According to ML-r2SCAN+rVV10, the cubic LaCd(100)/cubic GaAs(110) interface has a shortest distance across of 2.89 Å.
At the ML-r2SCAN+rVV10 level, R-3m NaInSe2(11-20) on P42/mnm SnO2(100), fit 2 shows a shortest distance across of 2.18 Å.
At the ML-r2SCAN+rVV10 level, Fm-3m ZrB12(100) on I4/mcm SrS2(112), fit 4 shows a shortest distance across of 1.93 Å.
At the ML-r2SCAN+rVV10 level, P6/mmm YSi2(10-10) on Fm-3m Li2S(111) shows a shortest distance across of 2.68 Å.
At the ML-r2SCAN+rVV10 level, the hexagonal La(0001)/orthorhombic SrSnO3(001) interface shows a shortest distance across of 2.28 Å.
At the ML-r2SCAN+rVV10 level, the hexagonal C(0001)/rhombohedral RbLaO2(10-14) interface shows a shortest distance across of 3.29 Å.
According to ML-r2SCAN+rVV10, the pyrochlore Ca2Nb2O7(110)/rhombohedral Ni3S2(01-12) interface has a shortest distance across of 1.90 Å.
At the ML-r2SCAN+rVV10 level, the orthorhombic RbO(001)/cubic CoSi(110) interface shows a shortest distance across of 3.44 Å.
At the ML-r2SCAN+rVV10 level, the fcc Au(110)/tetragonal Rb2CaH4(001) interface shows a shortest distance across of 1.79 Å.
According to ML-r2SCAN+rVV10, the zinc-blende ZnTe(111)B/rhombohedral Al2O3(0001) interface has a shortest distance across of 1.98 Å.
At the ML-r2SCAN+rVV10 level, Fm-3m BaSe(100) on F-43m BeS(110) shows a shortest distance across of 2.32 Å.
According to ML-r2SCAN+rVV10, the orthorhombic CsCuO(010)/tetragonal CuInS2(110) interface has a shortest distance across of 2.65 Å.
At the ML-r2SCAN+rVV10 level, the rock-salt KF(100)/monoclinic BiO2(100) interface shows a shortest distance across of 2.51 Å.
At the ML-r2SCAN+rVV10 level, R-3m SrCN2(01-12) on P63mc ZnS(10-10) [4H polytype] shows a shortest distance across of 2.03 Å.
At the ML-r2SCAN+rVV10 level, the B2 YAg(100)/rhombohedral PdCoO2(01-12) interface shows a shortest distance across of 2.16 Å.
According to ML-r2SCAN+rVV10, the cubic ZrRu(100)/cuprite Cu2O(110) interface has a shortest distance across of 2.09 Å.
According to ML-r2SCAN+rVV10, Pnma Cd2GeAs4(001) on F-43m AlSb(110) has a shortest distance across of 2.48 Å.
According to ML-r2SCAN+rVV10, the tetragonal FePd(101)/orthorhombic LaAsTe(101) interface has a shortest distance across of 2.55 Å.
At the ML-r2SCAN+rVV10 level, the cubic NaCl(100)/tetragonal CaMoO4(101) interface, fit 2 shows a shortest distance across of 2.30 Å.
According to ML-r2SCAN+rVV10, P42/mnm MgF2(110) on C2/c Lu2SiO5(20-1) has a shortest distance across of 1.98 Å.
According to ML-r2SCAN+rVV10, the tetragonal PdHg(111)/cubic CdS(110) interface has a shortest distance across of 2.44 Å.
According to ML-r2SCAN+rVV10, the fcc Pt(110)/trigonal Sb2Te(0001) interface has a shortest distance across of 2.56 Å.
At the ML-r2SCAN+rVV10 level, Fm-3m Cu(110) on C2/c SrSiO3(11-1) shows a shortest distance across of 1.96 Å.
At the ML-r2SCAN+rVV10 level, I41/amd ThSiO4(100) on F-43m InP(100) shows a shortest distance across of 2.22 Å.